Estimated by a model fitted to DFT

Crystal & Symmetry & System & Method & Remark & (4−/5−) thermodynamic transition level above the valence band edge [eV] \\
\hline
monoclinic HfO2 & P21/c & Ag on Hf's site next to Ca on Hf's site & ML-predicted hybrid DFT (HSE06) & shallow levels aren't counted & 2.66 \\